Calculated results with some random noise added

A complex of Mg occupying one Hf site and La on the Hf sublattice at nearest-neighbour separation in HfO2 (Pca21) was studied in approximate HSE06, where its 0/-1 level relative to the VBM equals 1.36 eV.